Estimates, from a fitted model

# ML-estimated formation enthalpy [eV/atom]; ML-estimated bulk modulus [gigapascals]; ML-estimated melting point [K]
BaNi2 | -0.06 60 1161
hexagonal Mo3O9Rb (P63/mcm, hexagonal) | -2.04 49 1061
CoH2 | 0.03 140 869
Ge2O3 | -1.78 37 996
F2Ga2Se4Zr | -1.70 29 1118
Br4Os | -0.31 13 503
FeCl5O14 | -0.26 21 410
Ag3AlK6Sb4 | -0.45 20 912
Cl4Na2Pt | -1.45 17 710
Sn3Al | -0.08 54 624
As3Be3CsP6 | -0.37 48 1342
Se2Sr | -1.54 47 1363
cubic Pd0.55Rh0.45 (Fm-3m, cubic) | 0.02 220 1818
Pd16Te7 | -0.35 120 1201
Ag4S4Si | -0.38 40 963
Sc2GeO4 | -3.16 140 1877
Br10K3TbTe | -1.49 15 868
Cl6Cs2GdRb | -2.46 17 1064
LiAlF4 | -3.72 77 985
Br6K2Ta | -1.58 13 823
AsF3 | -2.19 9 299
KCa2I3Cl2 | -2.11 15 859
ClNdO5TaY | -3.48 110 2066
AsRu3 | -0.10 250 1647
Fe5S3 | -0.40 120 1288
trigonal GeILiO6 (P312, trigonal) | -1.22 79 1021
Ca2O5Y2 | -3.63 120 2344
CdH | 0.11 42 556
Dy6Pb8OF32 | -3.27 75 1187
ClGdSe | -2.32 52 1497
Cl14K4Sb2Sn | -1.50 15 656
MgNa2Li5N3 | -0.47 55 1024